These calculated values have been blurred a little, so none is exact

beta-Ga2O3, complex formed by a substitutional In impurity at the Ga site and an O interstitial by approximate HSE06 => pairing energy (positive means attraction) for (In_Ga-O_i) (q = 0) from In_Ga (q = 0) + O_i (q = 0) -0.19 eV
β-Si3N4, complex formed by a substitutional C impurity at the Si site and a substitutional Mg impurity at the Si site by approximate HSE06 => acceptor ionization energy (0/-) 1.8 eV
TaC (space group Fm-3m), Mn migration by the vacancy mechanism, rock-salt, on Ta's site, paired with a vacancy of Ta by approximate r2SCAN (remark: The lowest form has the vacancy as far from the guest as the definition allows, so they may repel, and be kept together only by the definition) => 3D migration barrier 4.84 eV
HfZrO4 (space group Pc, #7), complex formed by a substitutional Al impurity at the Zr site and a substitutional Sc impurity at the Hf site, ordered alloy structure by approximate HSE06 (remark: Al_Zr–Sc_Hf can rearrange into a lower defect) => pairing energy (positive means attraction) for E_F at the CBM 0.06 eV
monoclinic HfO2, complex formed by a substitutional Lu impurity at the Hf site and a substitutional N impurity at the O site by approximate HSE06 => pairing energy (positive means attraction) for neutral pair from neutral constituents 1.64 eV
wurtzite GaN (space group P63mc, #186), complex formed by a substitutional O impurity at the N site and a N interstitial by approximate HSE06 => pairing energy (positive means attraction) for (O_N-N_i) (q = 0) from O_N (q = +1) + N_i (q = -1) 1.08 eV
GaSb (space group F-43m), Zr migration by the interstitial mechanism, zinc-blende, charge +1, unpaired electrons: 3 by approximate r2SCAN (remark: If the spin changes on the way, to 1 unpaired electrons, the barrier in r2SCAN could be as low as 1.47 eV) => 3D migration barrier 1.85 eV
diamond-cubic Ge, complex formed by a substitutional Bi dopant and the F interstitial by approximate HSE06 => pairing energy (positive means attraction) for neutral pair from neutral constituents 1.26 eV
diamond (C), complex formed by a substitutional As dopant and a substitutional Ge dopant by approximate HSE06 => pairing energy (positive means attraction) for (As_C-Ge_C) (q = +1) from As_C (q = +1) + Ge_C (q = 0) -1.92 eV
zinc-blende CdTe (space group F-43m, #216), As–vacancy pair moving on the Te sublattice, charge state +1 by approximate r2SCAN => 3D migration barrier 1.77 eV
wurtzite ZnO, complex formed by the O vacancy and the H interstitial by approximate HSE06 (remark: the atom fills the vacancy) => pairing energy (positive means attraction) for E_F at midgap 0.15 eV
monoclinic ZrO2, complex formed by a substitutional Ge impurity at the Zr site and a substitutional Ge impurity at the Zr site by approximate HSE06 => pairing energy (positive means attraction) for (Ge_Zr-Ge_Zr) (q = -4) from Ge_Zr (q = -2) + Ge_Zr (q = -2) -0.6 eV
zinc-blende GaAs (space group F-43m, #216), complex formed by a substitutional Be impurity at the Ga site and a substitutional Si impurity at the As site by approximate HSE06 => pairing energy (positive means attraction) for neutral pair from neutral constituents 0 eV
alpha-Al2O3, complex formed by a substitutional F impurity at the O site and the Al vacancy by approximate HSE06 (remark: F_O–v_Al(+3) can rearrange into a lower defect; the host may rearrange around F_O–v_Al(+3); v_Al(+2) can rearrange into a lower defect; the host may rearrange around v_Al(+2); v_Al can rearrange into a lower defect) => pairing energy (positive means attraction) for (F_O-V_Al) (q = +3) from F_O (q = +1) + V_Al (q = +2) 0.24 eV
4H-SiC (space group P63mc), vanadium (V, which isn't a vacancy) on Si's site next to interstitial F by approximate HSE06 => pairing energy (positive means attraction) for neutral pair from neutral constituents 1.6 eV
wurtzite AlN (space group P63mc), Zr on Al's site next to a vacancy of N by approximate HSE06 => pairing energy (positive means attraction) for (Zr_Al-V_N) (q = +1) from Zr_Al (q = +1) + V_N (q = 0) 1.34 eV
InGaZnO4 (space group P2/m, #10), complex formed by a Ga antisite on the Zn site and a Zn antisite on the Ga site, ordered alloy structure by approximate HSE06 => (+/0) defect level above the top of the valence band -0.15 eV
hexagonal La2O3 (space group P-3m1), Zr on La's site next to interstitial H by approximate HSE06 => pairing energy (positive means attraction) for (Zr_La-H_i) (q = -2) from Zr_La (q = -1) + H_i (q = -1) -0.21 eV
α-quartz GeO2 (space group P3121, #152), complex formed by a substitutional Al impurity at the Ge site and the O vacancy by approximate HSE06 => (+/0) defect level above the top of the valence band 3.08 eV
Y2O3 (space group Ia-3), Ca migration by the vacancy mechanism, bixbyite, on Y's site, paired with a vacancy of Y, charge -4 by approximate HSE06 (remark: The guest and the vacancy have formal charges of one sign, so they may repel, and be kept together only by the definition) => 3D migration barrier 2.58 eV
cubic Sc2O3 (space group Ia-3), N on O's site next to Si on Sc's site by approximate HSE06 => (5+/4+) defect level above the top of the valence band 0.53 eV
cubic In2O3, complex formed by a substitutional Mg impurity at the In site and the O vacancy by approximate HSE06 => pairing energy (positive means attraction) for (Mg_In-V_O) (q = +1) from Mg_In (q = -1) + V_O (q = +2) 0.95 eV
zinc-blende GaP (space group F-43m, #216), N–vacancy pair moving on the P sublattice, charge state -1 by approximate r2SCAN => 3D migration barrier 2.46 eV
fcc Ag (space group Fm-3m, #225), Cr–vacancy pair moving on the Ag sublattice by approximate r2SCAN => 3D migration barrier 0.5 eV